A fitted model's guesses for real and hypothetical materials.

| crystal | functional | remark | density ρ [g/cc] |
|---|---|---|---|
| amorphous Si₀.₇₇B₀.₂₃O₁.₄₂N₀.₃₁ | ML-r2SCAN+rVV10 | a learned potential made the glass | 2.25 |
| amorphous Al₂O₃-SiO₂-Sc₂O₃ (34.7 mol% SiO₂ and 14.9 mol% Sc₂O₃, balance Al₂O₃) | ML-r2SCAN+rVV10 | a learned potential made the glass | 3.08 |
| amorphous Fe₅₉Zr₃₉Nb₂ | ML-r²SCAN | a learned potential made the glass | 7.20 |
| amorphous Te₆₅Sb₂₇Ge₈ | ML-r2SCAN+rVV10 | a learned potential made the glass | 5.78 |
| amorphous Sn40In27Hf19Ga14 oxide | ML-r2SCAN+rVV10 | a learned potential made the glass | 7.08 |
| amorphous La₂O₃/SiO₂-doped HfO₂ (11.7 mol% La₂O₃ and 6.7 mol% SiO₂) | ML-r2SCAN+rVV10 | a learned potential made the glass | 8.31 |
| amorphous HfO₂-WO₃-SiO₂ (23 mol% WO₃ and 18 mol% SiO₂, balance HfO₂) | ML-r2SCAN+rVV10 | a learned potential made the glass | 6.90 |
| amorphous SnO₂/In₂O₃-doped SiO₂ (12.6 mol% SnO₂ and 4.7 mol% In₂O₃) | ML-r2SCAN+rVV10 | a learned potential made the glass | 3.00 |
| amorphous Ga₀.₂Se₀.₈ | ML-r2SCAN+rVV10 | a learned potential made the glass | 4.44 |
| amorphous Sb61Te39 | ML-r2SCAN+rVV10 | a learned potential made the glass | 6.03 |
| amorphous Ge₄₁S₃₅Te₂₄ | ML-r2SCAN+rVV10 | a learned potential made the glass | 4.20 |
| amorphous Se₄₉Te₄₃Zr₈ | ML-r2SCAN+rVV10 | a learned potential made the glass | 5.09 |